Estimated by a model fitted to DFT

{"compound": "hexagonal CdSe(11-20) grown on trigonal SrMg2N2(10-11)", "method": "ML-r2SCAN+rVV10", "work of separation per unit area [J m⁻²]": 0.5}
{"compound": "cubic YMg(110) grown on cubic ZnSe(110)", "method": "ML-r2SCAN+rVV10", "remark": "this method failed a lab check: work of separation", "work of separation per unit area [J m⁻²]": 1.83}
{"compound": "monoclinic TaAs2(20-1) grown on rhombohedral Ba3P2O8(01-15)", "method": "ML-r2SCAN+rVV10", "remark": "this method failed a lab check: work of separation", "work of separation per unit area [J m⁻²]": 0.65}
{"compound": "cubic Ir3Ge7(100) grown on cubic CsF(100)", "method": "ML-r2SCAN+rVV10", "remark": "this method failed a lab check: work of separation", "work of separation per unit area [J m⁻²]": 0.47}
{"compound": "P63/mmc Ru(10-11) on P42/nmc HfO2(001)", "method": "ML-r2SCAN+rVV10", "remark": "this method failed a lab check: work of separation", "work of separation per unit area [J m⁻²]": 1.67}
{"compound": "Pm-3m ScRh3(111) on P6/mmm SrAg5(0001)", "method": "ML-r2SCAN+rVV10", "work of separation per unit area [J m⁻²]": 2.77}
{"compound": "cubic Ta3Al2C(100) grown on cubic Mo(100)", "method": "ML-r2SCAN+rVV10", "work of separation per unit area [J m⁻²]": 5.93}
{"compound": "tetragonal Sn(110) grown on cubic LuIr2(110)", "method": "ML-r2SCAN+rVV10", "work of separation per unit area [J m⁻²]": 3.27}